Estimated by a model fitted to DFT

Fm-3m platinum(111) covered by P63/mmc ZrNi3(10-10) | surrogate r2SCAN+rVV10 | ideal work of separation (W_sep): 4.65 J/m^2
Fm-3m RbH(110) on Pnma SrH2(001) | surrogate r2SCAN+rVV10 | ideal work of separation (W_sep): 0.47 J/m^2
Fm-3m rhodium(111) covered by P63/mmc technetium(0001) | surrogate r2SCAN+rVV10 | ideal work of separation (W_sep): 6.01 J/m^2
lanthanum(111) coating on molybdenum dioxide (−101) (tugarinovite structure) | surrogate r2SCAN+rVV10 (remark: this method has passed no lab check, and failed one on pairs that react) | separation work: 3.22 J/m^2
R3c Ag3AsSe3(11-20) covered by Pnma molybdenum trioxide (100) | surrogate r2SCAN+rVV10 | ideal work of separation (W_sep): 0.32 J/m^2
P-6m2 molybdenum monocarbide (10-10) covered by P21/c molybdenum dioxide (10-1) | surrogate r2SCAN+rVV10 | ideal work of separation (W_sep): 1.99 J/m^2
Pnma YCuS2(100) covered by Pc Ag2ZnSiS4(010) | surrogate r2SCAN+rVV10 | ideal work of separation (W_sep): 0.78 J/m^2
P6/mmm TaB2(10-11) on R-3m PtCoO2(11-20) | surrogate r2SCAN+rVV10 | ideal work of separation (W_sep): 2.41 J/m^2
Fd-3m LuIr2(100) on Fd-3m La2Sn2O7(100) | surrogate r2SCAN+rVV10 (remark: this method failed a lab check: work of separation) | ideal work of separation (W_sep): 4.17 J/m^2
I4/mcm Hf2Ge(101) covered by Pm-3m LuMg(100) | surrogate r2SCAN+rVV10 | ideal work of separation (W_sep): 2.74 J/m^2
I4/mmm Pt2Si(101) on I4/mmm In(110) | surrogate r2SCAN+rVV10 | ideal work of separation (W_sep): 2.23 J/m^2
P4/nmm bismuth oxyiodide (001) covered by Pnma antimony selenide (100) | surrogate r2SCAN+rVV10 | ideal work of separation (W_sep): 0.2 J/m^2